Estimated by a model fitted to DFT

1. monoclinic zirconium dioxide, Al–O complex (Al_Zr–O_i): estimated HSE06 hybrid DFT binding energy Eb for (Al_Zr–O_i)^1+ formed from Al_Zr^1- + O_i^2+ (energy released on pairing) 1.58 eV
2. ZrSiO4 (space group I41/amd), N on O's site next to Sb on Si's site: estimated HSE06 hybrid DFT binding energy Eb for (N_O–Sb_Si)^2- formed from N_O^1- + Sb_Si^1- (energy released on pairing) -0.24 eV
3. α-germanium, Cl–Ga complex (Cl_Ge–Ga_Ge): ML-estimated HSE06 hybrid DFT binding energy Eb for (Cl_Ge–Ga_Ge)^0 formed from Cl_Ge^1+ + Ga_Ge^1- (energy released on pairing) 1.03 eV
4. beta-silicon nitride (space group No. 176), P–Y complex (P_Si–Y_Si): ML-predicted HSE06 hybrid DFT binding energy Eb for (P_Si–Y_Si)^0 formed from P_Si^1+ + Y_Si^1- (energy released on pairing) 0.97 eV
5. orthorhombic hafnia (space group No. 29), As–Na complex (As_Hf–Na_Hf): ML-estimated HSE06 hybrid DFT binding energy Eb for (As_Hf–Na_Hf)^4- formed from As_Hf^1- + Na_Hf^3- (energy released on pairing) -0.03 eV
6. theta-aluminum oxide, Fe–O complex (Fe_i–O_i): ML-predicted HSE06 hybrid DFT binding energy Eb for (Fe_i–O_i)^1- formed from Fe_i^1+ + O_i^2- (energy released on pairing) 1.76 eV
7. zincblende SiGe, Nb–vacancy complex (Nb_Ge–Va_Si), compositionally ordered alloy: estimated HSE06 hybrid DFT binding energy Eb for (Nb_Ge–Va_Si)^2- formed from Nb_Ge^0 + Va_Si^2- (energy released on pairing) 1.96 eV
8. 2H-molybdenum disulphide (space group No. 194), Be–Cl complex (Be_Mo–Cl_S): surrogate HSE06 hybrid DFT binding energy Eb for neutral defects (energy released on pairing) 1.96 eV
9. zincblende zinc sulphide (space group No. 216), Cl–Na complex (Cl_S–Na_Zn): ML-HSE06 hybrid DFT binding energy Eb for (Cl_S–Na_Zn)^0 formed from Cl_S^1+ + Na_Zn^1- (energy released on pairing) 0.87 eV
10. 2H-tungsten diselenide, B–Co complex (B_W–Co_i): estimated HSE06 hybrid DFT binding energy Eb for neutral defects (energy released on pairing) 1.98 eV
11. wurtzite gallium nitride (space group No. 186), Y–H complex (Y_Ga–H_i): surrogate HSE06 hybrid DFT binding energy Eb for (Y_Ga–H_i)^1- formed from Y_Ga^0 + H_i^1- (energy released on pairing) 0.55 eV
12. wurtzite ZnO (space group P63mc), interstitial Fe next to interstitial Ni: ML-HSE06 hybrid DFT binding energy Eb for (Fe_i–Ni_i)^2+ formed from Fe_i^1+ + Ni_i^1+ (energy released on pairing) -0.17 eV
13. monoclinic gallium(III) oxide, In–Mo complex (In_Ga–Mo_Ga): ML-predicted HSE06 hybrid DFT binding energy Eb for (In_Ga–Mo_Ga)^0 formed from In_Ga^0 + Mo_Ga^0 (energy released on pairing) 0 eV
14. zincblende gallium antimonide, As–Mn complex (As_Ga–Mn_i): surrogate HSE06 hybrid DFT binding energy Eb for (As_Ga–Mn_i)^2+ formed from As_Ga^1+ + Mn_i^1+ (energy released on pairing) 0.16 eV
15. orthorhombic disilicon dinitride oxide (space group No. 36), C–Ta complex (C_Si–Ta_Si): ML-HSE06 hybrid DFT binding energy Eb for neutral defects (energy released on pairing) 0.96 eV
16. h-BN (space group P63/mmc), Y on B's site next to interstitial Fe: ML-predicted HSE06 hybrid DFT binding energy Eb for (Y_B–Fe_i)^2+ formed from Y_B^1+ + Fe_i^1+ (energy released on pairing) 1.02 eV